{"compound": "MgHfPdPt", "space_group": "F-43m", "method": "ML-r2SCAN", "sunlight absorbed by an opaque piece [%]": 33.5}
{"compound": "Sc2MgSb3", "space_group": "I4/mmm", "method": "ML-r²SCAN+rVV10", "sunlight absorbed by an opaque piece [%]": 52.3}
{"compound": "Lu3VTe2Pd3", "space_group": "Pmna", "method": "ML-r2SCAN", "sunlight absorbed by an opaque piece [%]": 54.7}
{"compound": "ScVB4", "space_group": "P6/mmm", "method": "ML-r2SCAN", "sunlight absorbed by an opaque piece [%]": 42.6}
{"compound": "Nb3PbC2S2", "space_group": "R-3m", "method": "ML-r2SCAN", "sunlight absorbed by an opaque piece [%]": 46.4}
{"compound": "Mg5Ag4Sn", "space_group": "P4/mmm", "method": "ML-r2SCAN", "sunlight absorbed by an opaque piece [%]": 16.3}
{"compound": "BaV13SiPt4", "space_group": "Amm2", "method": "ML-r2SCAN", "sunlight absorbed by an opaque piece [%]": 37.7}
{"compound": "CaGeScN", "space_group": "P4/nmm", "method": "ML-r2SCAN", "sunlight absorbed by an opaque piece [%]": 53.4}
{"compound": "Ta3RuB4", "space_group": "Pm", "method": "ML-r2SCAN", "sunlight absorbed by an opaque piece [%]": 42.9}
{"compound": "Si2TiSb", "space_group": "Pmmn", "method": "ML-r2SCAN", "sunlight absorbed by an opaque piece [%]": 44.7}
{"compound": "Y2Cu2Au", "space_group": "Cmmm", "method": "ML-r2SCAN", "sunlight absorbed by an opaque piece [%]": 34.4}
{"compound": "CrGe8IrRh6", "space_group": "P4mm", "method": "ML-r2SCAN", "sunlight absorbed by an opaque piece [%]": 48.3}
{"compound": "Gd3Zn11", "space_group": "Immm", "method": "ML-r2SCAN", "sunlight absorbed by an opaque piece [%]": 36.7}
{"compound": "Sr2Mg17Ni3BAu", "space_group": "Pm-3m", "method": "ML-r2SCAN", "sunlight absorbed by an opaque piece [%]": 28.8}
{"compound": "Ca2Pd4SnSb3", "space_group": "P-4m2", "method": "ML-r2SCAN", "sunlight absorbed by an opaque piece [%]": 38.4}
{"compound": "Pd3TiIr4", "space_group": "I4/mmm", "method": "ML-r2SCAN", "sunlight absorbed by an opaque piece [%]": 26.9}
{"compound": "ordered Sc2Sn0.5Ge0.5Se", "space_group": "P-6m2", "method": "ML-r2SCAN", "sunlight absorbed by an opaque piece [%]": 52.3}
{"compound": "NbNi4Al3", "space_group": "R-3m", "method": "ML-r2SCAN", "sunlight absorbed by an opaque piece [%]": 45.1}
{"compound": "SrRh3As2", "space_group": "C2/m", "method": "ML-r2SCAN", "sunlight absorbed by an opaque piece [%]": 44.4}
{"compound": "Al3FeIr4", "space_group": "I4/mmm", "method": "ML-r2SCAN", "sunlight absorbed by an opaque piece [%]": 48.9}
{"compound": "Y4MgZn2Mn", "space_group": "R-3m", "method": "ML-r2SCAN", "sunlight absorbed by an opaque piece [%]": 46.9}
{"compound": "Hf2O", "space_group": "P-3m1", "method": "ML-r2SCAN", "sunlight absorbed by an opaque piece [%]": 50.6}
{"compound": "La3MgMn8", "space_group": "R3m", "method": "ML-r2SCAN", "sunlight absorbed by an opaque piece [%]": 39.2}
{"compound": "La2RuAuC", "space_group": "P4/mmm", "method": "ML-r2SCAN", "sunlight absorbed by an opaque piece [%]": 43.8}
{"compound": "ScZr2AgN", "space_group": "P4/mmm", "method": "ML-r2SCAN", "sunlight absorbed by an opaque piece [%]": 49.9}
{"compound": "HfZrNi", "space_group": "Ima2", "method": "ML-r2SCAN", "sunlight absorbed by an opaque piece [%]": 34.5}
{"compound": "Fe3CoSiGe", "space_group": "I4132", "method": "ML-r2SCAN", "sunlight absorbed by an opaque piece [%]": 43.1}
{"compound": "Sc2AlGaAg", "space_group": "P63/mmc", "method": "ML-r2SCAN", "sunlight absorbed by an opaque piece [%]": 43.8}
{"compound": "AuIn3Te4", "space_group": "R3m", "method": "ML-r²SCAN+rVV10", "sunlight absorbed by an opaque piece [%]": 67.9}
{"compound": "NiPd3", "space_group": "R-3m", "method": "ML-r2SCAN", "sunlight absorbed by an opaque piece [%]": 27.5}
{"compound": "Cu6ZnIn", "space_group": "P-6m2", "method": "ML-r2SCAN", "sunlight absorbed by an opaque piece [%]": 19.1}
{"compound": "SrYTl2Sn2", "space_group": "P63/mmc", "method": "ML-r2SCAN", "sunlight absorbed by an opaque piece [%]": 44.4}